# A fitted model's guesses for known or invented materials

Calculations on CaTe₅Ti₂ in P4/mmm with ML-r2SCAN+rVV10 yield an incompressibility of 38.1 GPa. Calculations on Ba3Ta on amorphous HfSiO4 with ML-DFT (r2SCAN) (remark: a learned potential made the glass; this method failed a lab check) yield an effective gate work function φm,eff of 3.60 eV. Calculations on MgGaCl6 in P-1 with ML-r2SCAN+U yield an effective mass of electrons of 10.6 m₀. With ML-DFT (r2SCAN), we obtain for thallium in platinum at 800 K a GB segregation free energy of -0.42 eV. Calculations on Zn (0001) on anti-rutile-type Ti₂N (110) with ML-r2SCAN+rVV10 (remark: this method failed a lab check) yield an ideal work of separation of 2.91 J m⁻². With ML-r2SCAN with HSE06 band edges, we obtain for an Er₅Ga₃/β-Ga₂O₃ (100) stack (remark: this method failed a lab check; 4f levels left out) an Ec − EF at the interface of -0.03 eV. Calculations on a (211) slab of CaH₈LiMn in I4̄ with ML-r2SCAN+rVV10 yield a surface formation energy of 0.58 J m⁻². With ML-DFT (r2SCAN), we obtain for an AgZn/6H-SiC (0001) stack an interface energy E_int of 1.84 J m⁻².